All values below are estimates from a machine-learned model of what the named method would give, not calculations or measurements. Some random noise has been added.

As for N substituting for Ge sitting between the LaCu2 film and the Ge(110) surface (remark: an idealized interface), the segregation energy (minimum dopant energy over interface sites minus its energy within the semiconductor) with ML-r2SCAN comes out at -1.38 eV.
Based on ML-HSE06, the neutral-pair binding energy for one Bi atom in place of a host O atom with the Cr interstitial as its nearest neighbour in α-quartz SiO2 is estimated at about 3.8 eV.
The ML-r2SCAN number for the interface segregation energy (lowest-energy interface site minus semiconductor bulk site) of a single Zr interstitial at the boundary between Si(001) and a film of amorphous HfSiO4 (remark: an idealized interface; a learned potential made the glass) is about 0.41 eV.
Estimated relaxed film-substrate work of separation for the Cu3Au(111)/Ni2Si(101) (Co2Si structure) interface with 6.3e14 atoms/cm² of O (remark: this method has passed no lab check, and failed one on pairs that react) (ML-r2SCAN+rVV10): about 1.80 J/m2.
ML-r2SCAN puts the relaxed adhesion energy (work per area to split the interface, minimized over which surface keeps the impurity) for the V(110)/LaAlO3(11-20) (rhombohedral perovskite structure) interface with N at an areal density of 8.7 nm^-2 (remark: not checked against measurements) at about 2.6 J/m².
Entry for Mo on a host lattice site and Nb on a host lattice site on neighbouring sites in Ge (Fd-3m) (remark: all defects neutral): ML-HSE06 defect-pair binding energy = about 1.8 eV.
ML-r2SCAN segregation energy (negative when the best interface site is more stable than a site inside the semiconductor) for the Cr_i defect located at the SiGe(110)/ZrSi2 boundary (remark: an idealized interface): -2.40 eV.
